Estimated by a model fitted to DFT

compound	symmetry	system	functional	remark	result
4H-SiC	-	1NN complex of the B_Si substitutional defect with an interstitial Na atom	estimated HSE06	-	stabilization energy of the pair in B_Si(-1) + Na_i(+1) → B_Si–Na_i(0) 0.93 eV
monoclinic HfO2	P21/c	K on Hf's site next to interstitial Fe	surrogate HSE06	-	energy lowering upon pairing, K_Hf(-1) + Fe_i(+3) → K_Hf–Fe_i(+2) 1.68 eV
Ge	Fd-3m	interstitial Cd diffusion, diamond-cubic, charge +2	ML-predicted r2SCAN	-	energy barrier for diffusion (excluding formation) 0.43 eV
β-Ga2O3	-	Ti on Ga's site next to interstitial Cu	ML-estimated HSE06	shallow levels aren't counted	ε(+2/+1) measured down from the conduction band edge 1.08 eV
rock-salt MgO	-	complex of Y replacing a Mg atom and an extra, interstitial Na atom	ML-predicted HSE06	-	fixed-charge binding energy for Y_Mg(0) + Na_i(+1) + e⁻ → Y_Mg–Na_i(0) 0.49 eV
La2O3	P-3m1	Pd_i^+2, hexagonal	estimated r2SCAN	-	activation energy for migration 1.56 eV
cubic diamond (C)	-	nearest-neighbor pair of an iron interstitial and an extra, interstitial carbon atom	ML-predicted HSE06	-	binding energy (positive if they attract) (C_i(0) + Fe_i(0) → C_i–Fe_i(0)) 4.52 eV
hafnon (HfSiO4)	-	Al substituting for Si and a single Ge atom replacing Si on neighbouring sites	ML-HSE06	-	binding energy (positive if they attract) (Al_Si(-1) + Ge_Si(-2) → Al_Si–Ge_Si(-3)) -0.47 eV